ZnNdAsO [#129] was studied in ML-DFT-HSE06 (remark: 4f levels left out), where its estimated E<sub>gap</sub> equals 1.57 eV.
amorphous Ge29Te57Se14 was studied in an ML model of a learned potential, where its specific mass equals 5.07 g/cc.
Within an ML model of the study of adsorption in HSE06+D4 (starting from r²SCAN's structures), the (0001) surface plane of WO [#187] is found to have a ΔE_H* (HSE06+D4) of -0.99 eV.
CeB<sub>3</sub>H<sub>12</sub> [#226] was studied in ML-DFT-HSE06, where its estimated E<sub>gap</sub> equals 4.35 eV.
Within ML-DFT-r2SCAN, RhTi6S12 [C2/m] is found to have an incompressibility of 65 GPa.
Within ML-r²SCAN+rVV10 with HSE06 band edges, the orthorhombic CoGe<sub>2</sub> (110)/trigonal MgBr<sub>2</sub> (0001) contact (remark: this method failed a lab check) is found to have an n-type SBH of 1.88 eV.
Within ML-RPBE, the (12-31) surface plane of Ni<sub>12</sub>La<sub>2</sub>P<sub>7</sub> [#174] is found to have an E<sub>ads</sub>(H) from RPBE of -0.54 eV.
Within ML-r²SCAN+rVV10, the (001) surface plane of CrBrF<sub>6</sub> [#4] is found to have a specific surface energy of 0.22 J m-2.
Within ML-r²SCAN+rVV10 with HSE06 band edges, the interface between Au (001) and ZnF<sub>2</sub> (110) is found to have an n-type SBH of 1.44 eV.
Within ML-DFT-HSE06, the (102) surface plane of SnSmO<sub>3</sub> [#62] (from the bulk band edges) (remark: 4f levels left out) is found to have an ionization energy of 4.78 eV.
LaCrO3 (100) with a Sr3P4 (010) overlayer was studied in ML-r²SCAN+rVV10 with HSE06 band edges, where its VBM of Sr<sub>3</sub>P<sub>4</sub> relative to LaCrO<sub>3</sub> equals 2.25 eV.
The point defect Va<sub>K</sub> in K<sub>6</sub>Ni<sub>3</sub>H<sub>28</sub>C<sub>32</sub> [#2] was studied in ML-DFT-HSE06 (remark: further charges may be stable), where its (1-/0) level relative to the valence band maximum equals 0.55 eV.